Output of a DFT surrogate for real and hypothetical materials

compound & space group & system & theory & remark & result \\
\hline
Zn4InAlO7 & P63/mmc, No. 194 & - & ML-DFT-r2SCAN & - & average linear thermal expansion coefficient at 300 K 4 ×10⁻⁶ K⁻¹ \\
β-Al1.25In0.25Ga0.5O3–β-AlInxGa1−xO3 (x = 0.25) heterointerface, pseudomorphic on β-Al1.25Ga0.75O3(−201) & - & - & an ML model of a dielectric-dependent hybrid + SOC & this method failed a lab check & VBM of β-Al1.25In0.25Ga0.5O3 relative to β-AlIn0.25Ga0.75O3 -0.1 eV \\
BaMgF4 (barium magnesium tetrafluoride) & Cmc21, No. 36 & (010) slab, from the bulk band edges & ML-r2SCAN+U & - & ionisation energy 8.9 eV \\
SrGaTaO5 & C2/c, No. 15 & N-on-O substitution (N_O) & ML-r2SCAN with HSE06 band edges & further charges may be stable & (0/1−) defect level above the top of the valence band 2.0 eV \\
melt-quenched amorphous IGTO (Ga:Sn:In = 57:22:21) & - & - & ML-DFT-r2SCAN & a learned potential made the glass & zero-frequency dielectric constant 13 \\
Lu4SiAg2Pb2Se11 & I422 & - & ML-r2SCAN, averaged at 300 K, over all directions & - & average hole effective mass 0.8 m₀ \\
TaMn4Cu35 (001) surface & I4/m, No. 87 & - & an ML model of the study of adsorption in HSE06 (starting from r2SCAN's structures) & - & E_ads(F) from HSE06 -1.0 eV \\
SiO2/HfO2 (amorphous, oxide dipole layer with Nb/Ra = 75/25) & - & - & ML-DFT-r2SCAN & a learned potential made the glass; this method failed a lab check; the HfO2 is largely crystalline & ΔV_th -0.56 V \\
ordered CsAlCd3Te4.5S0.5 & P-1, No. 2 & temperature: 300 & ML-DFT-r2SCAN & - & lattice contribution to the thermal conductivity at 300 K (directional average, single isotope per element, r2SCAN + BTE) 0.31 W m-1 K-1 \\
Im-3m Na(110) on I41/a CaWO4(101) & - & - & ML-r2SCAN+rVV10 with HSE06 band edges & this method failed a lab check & φ_Bn 0.6 eV \\
HfW2/silicon (110) & - & - & ML-r2SCAN with HSE06 band edges & this method failed a lab check & φ_Bn 0.4 eV \\
RbZr2AgSe4F2 & P21, No. 4 & migration of the F interstitial, ion charge: -1, path: the easiest & ML-HSE06 on a learned potential's paths & - & migration barrier 0.5 eV \\